Predictions of a model fitted to DFT for possibly hypothetical materials

formula  symmetry  functional  work function [eV]
(11-21) Y3AlSi5 surface  P-62m, #189  ML-r2SCAN  4.0
(021) Rh2GaSn3 surface  Pcca, #54  ML-r2SCAN  4.4
(111) Sc2ZnGa9 surface  P4/mmm, #123  ML-r2SCAN  4.2
(0001) Rh2Ga2Ge surface  P-3m1, #164  ML-r2SCAN  4.7